Approximate values from a learned model for real and hypothetical materials

ML-r²SCAN+rVV10 with HSE06 band edges run on orthorhombic Si2CN4(100)/cubic GaN(110) heterointerface finished: VBM of Si2CN4 relative to GaN = -0.30 eV
ML-r2SCAN run on InZn2Ta3C (Immm) finished: elastic shear modulus = 98 GPa
ML-r2SCAN run on ScPt on top of AlSb(001) finished: γ_int = 0.43 J m-2
ML-r²SCAN+rVV10 with HSE06 band edges run on monolayer BiOCl on ZrSiS (remark: this method failed a lab check) finished: electron injection barrier = 0.16 eV
ML-r2SCAN run on ZnCs5Ge2AsP4 (P-1) finished: effective mass of a hole (m*_h) = 3.4 m0
ML-r²SCAN+rVV10 run on Os(0001) on CaF2(111) (fluorite structure) (remark: this method failed a lab check) finished: work of separation (WoS) = 0.53 J m-2
ML-r²SCAN+rVV10 run on Cr2LiNaO7 (Cmcm), (001)-oriented surface finished: specific surface energy = 0.33 J m-2
ML-r2SCAN run on ReNbBaO7 (R-3) finished: estimated E_gap = 3.52 eV
ML-r2SCAN run on MnSrAs2 (P4/nmm) finished: estimated E_gap = 0.00 eV
ML-r2SCAN run on Pt3Be/amorphous ZrO2 interface (remark: a learned potential made the glass) finished: ideal work of separation with unrelaxed surfaces = 2.00 J m-2
ML-r²SCAN with HSE06 band edges run on Ir2Si on top of CdSe(0001) (remark: this method failed a lab check) finished: electron injection barrier = -0.02 eV
ML-r²SCAN with HSE06 band edges run on LaIr2 on top of Ge(100) (remark: this method failed a lab check) finished: electron injection barrier = 0.40 eV
ML-r²SCAN with hybrid band edges run on GaN channel with an amorphous AlDyO3 dielectric (remark: a learned potential made the glass; this method failed a lab check; 4f levels left out) finished: conduction band discontinuity (AlDyO3 relative to GaN) = 1.90 eV
ML-r²SCAN+rVV10 run on SnCo2O5 (P-1) finished: estimated E_gap = 0.97 eV
ML-r²SCAN+rVV10 run on cubic SrF2(111)/orthorhombic Pb2OClF(001) stack (remark: this method failed a lab check) finished: work of interfacial separation = 0.48 J m-2
ML-HSE06 + SOC run on Hg0.1875Mg0.8125S0.75Te0.25/In0.0625Ga0.9375Sb, strained to InP (110) (remark: this method failed a lab check) finished: CBM of In0.0625Ga0.9375Sb relative to Hg0.1875Mg0.8125S0.75Te0.25 = 0.19 eV